ML-r²SCAN+D3 predicts that As₆₄Te₃₄Se₂ glass (remark: a learned potential made the glass) has an estimated gap without tail states of 1.10 eV.
ML-r²SCAN+D3 gives amorphous Ge21Si20S59 (remark: a learned potential made the glass) an estimated gap without tail states of 2.35 eV.
ML-r²SCAN gives amorphous La50Si38Al12 oxide (remark: a learned potential made the glass) an estimated gap with tail states of 4.48 eV.
ML-r²SCAN gives amorphous Al50Si50 oxynitride with 32% N (remark: a learned potential made the glass) an estimated gap with tail states of 3.49 eV.
ML-HSE gives Te₄₉As₃₃Ge₁₈ glass (remark: a learned potential made the glass) an estimated gap without tail states of 1.37 eV.
ML-HSE predicts that SiO₂–Y₂O₃–Sc₂O₃ glass (68.4 mol% SiO₂, 16.4 mol% Y₂O₃, 15.1 mol% Sc₂O₃) (remark: a learned potential made the glass) has an estimated gap with tail states of 5.71 eV.
ML-r²SCAN+D3 gives Sb₃₀Se₇₀ glass (remark: a learned potential made the glass) an estimated gap without tail states of 1.00 eV.
ML-r²SCAN+D3 predicts that amorphous Ge16Se61Te23 (remark: a learned potential made the glass) has an estimated gap without tail states of 1.40 eV.
ML-r²SCAN gives SiO₂–Al₂O₃–TiO₂ glass (73.4 mol% SiO₂, 18.3 mol% Al₂O₃, 8.3 mol% TiO₂) (remark: a learned potential made the glass) an estimated gap with tail states of 3.28 eV.
ML-r²SCAN+D3 gives As₉₁Ga₇Ge₂ glass (remark: a learned potential made the glass) an estimated gap without tail states of 1.41 eV.
ML-r²SCAN gives Mg₀.₅₉Al₀.₃₁Ti₀.₁O₁.₁₁N₀.₁ glass (remark: a learned potential made the glass) an estimated gap with tail states of 3.03 eV.
ML-r²SCAN predicts that Si₀.₇₅La₀.₂₅O₁.₂₁N₀.₄₅ glass (remark: a learned potential made the glass) has an estimated gap with tail states of 3.42 eV.
ML-HSE predicts that Si₀.₄₃Al₀.₄₂Y₀.₁₅O₀.₉₃N₀.₅₂ glass (remark: a learned potential made the glass) has an estimated gap with tail states of 4.34 eV.
ML-r²SCAN+D3 predicts that S₆₄Si₁₄Ga₁₂Ge₁₀ glass (remark: a learned potential made the glass) has an estimated gap without tail states of 2.40 eV.
ML-r²SCAN+D3 gives amorphous As22Te19Ga6Se53 (remark: a learned potential made the glass) an estimated gap without tail states of 1.34 eV.
ML-HSE predicts that amorphous Sc56Y19La14As11 oxide (remark: a learned potential made the glass) has an estimated gap with tail states of 4.90 eV.
ML-HSE gives SrO–SiO₂–TiO₂ glass (45 mol% SrO, 45 mol% SiO₂, 10 mol% TiO₂) (remark: a learned potential made the glass) an estimated gap with tail states of 4.85 eV.
ML-r²SCAN+D3 gives Si₆₂Te₂₁As₁₁Ga₆ glass (remark: a learned potential made the glass) an estimated gap without tail states of 1.42 eV.
ML-HSE gives Se₃₅As₂₆Te₂₂Ga₁₁Si₆ glass (remark: a learned potential made the glass) an estimated gap without tail states of 1.81 eV.
ML-HSE gives amorphous Al42Y32Si26 oxide (remark: a learned potential made the glass) an estimated gap with tail states of 5.53 eV.
ML-HSE gives non-crystalline Al$_{0.42}$Y$_{0.31}$Ge$_{0.27}$O$_{1.09}$N$_{0.363}$ (remark: a learned potential made the glass) an estimated gap with tail states of 4.01 eV.
ML-HSE gives Se₆₆Ge₂₈Te₆ glass (remark: a learned potential made the glass) an estimated gap without tail states of 2.23 eV.
ML-HSE predicts that Si₀.₇₂Al₀.₂₈O₀.₉₇N₀.₅₉ glass (remark: a learned potential made the glass) has an estimated gap with tail states of 4.62 eV.
ML-r²SCAN gives Ta₀.₅₆Si₀.₂₆Sr₀.₁₈O₁.₆₃N₀.₃₁ glass (remark: a learned potential made the glass) an estimated gap with tail states of 3.04 eV.